These calculated values have been blurred a little, so none is exact

Crystal; Space group; System; Functional; Remark; Result
GaAs; F-43m; Au migration by the interstitial mechanism, zinc-blende, charge +1; approximate r2SCAN; -; 3D migration barrier 0.29 eV
bulk 2H-Se2W; -; interstitial Fe (Fe_i) diffusion, q=+1, unpaired electrons: 3; approximate r2SCAN; -; migration barrier in the (0 0 1) plane 0.25 eV
β-N4Si3; -; interstitial Ag (Ag_i) diffusion, q=+1; approximate r2SCAN; -; barrier to migration in the [0 0 1] direction 0.11 eV
YF3; Pnma; Ga migration by the interstitial mechanism, orthorhombic, charge +3; approximate r2SCAN; -; barrier to migration in the [0 1 0] direction 2.32 eV
WS2; P63/mmc; Si migration by the interstitial mechanism, bulk 2H, charge +2; approximate r2SCAN; r2SCAN's barrier changed by -0.11 eV from the smaller supercell to the larger, so it may not be converged in the cell's size; migration barrier in the (0 0 1) plane 1.28 eV
Mo; Im-3m; Zn migration by the vacancy mechanism, bcc, on Mo's site, paired with a vacancy of Mo; approximate r2SCAN; -; 3D migration barrier 1.57 eV
GaSb; -; diffusion of Ga-site In via Ga vacancies, q=-3; approximate HSE06; -; 3D migration barrier 1.47 eV
wurtzite BeO; -; diffusion of Be-site Sc via Be vacancies, q=-1; approximate r2SCAN; -; migration barrier in the (0 0 1) plane 2.21 eV
orthorhombic N2OSi2; -; interstitial B (B_i) diffusion, q=-1; approximate HSE06; -; migration barrier in the (0 0 1) plane 3.18 eV
tetragonal OSn; -; diffusion of O-site C via O vacancies, q=0; approximate HSE06; -; migration barrier in the (0 0 1) plane 1.05 eV
Nb; -; interstitial F (F_i) diffusion; approximate r2SCAN; -; 3D migration barrier 0.58 eV
hexagonal BN; -; interstitial Sn (Sn_i) diffusion, q=+2; approximate r2SCAN; -; migration barrier in the (0 0 1) plane 0.62 eV
fluorite-type CaF2; -; interstitial Sn (Sn_i) diffusion, q=+2; approximate r2SCAN; r2SCAN's barrier changed by -0.37 eV from the smaller supercell to the larger, so it may not be converged in the cell's size; 3D migration barrier 3.17 eV
rhombohedral LiO3Ta; -; interstitial F (F_i) diffusion, q=-1; approximate r2SCAN; -; 3D migration barrier 0.49 eV
InGaAs2; P-4m2; Sn migration by the interstitial mechanism, ordered zinc-blende, charge +2; approximate HSE06; In r2SCAN a form with the displaced host atom further from the guest, or the host further rearranged, lies up to 0.1 eV below the lowest compact form; migration barrier in the (0 0 1) plane 1.15 eV
TeZn; -; interstitial Ge (Ge_i) diffusion, q=0; approximate r2SCAN; The lowest form's or the saddle's largest moves, in the smaller cell and then in HSE06, add up to over 0.8 Å, so HSE06's value is less sure; 3D migration barrier 0.15 eV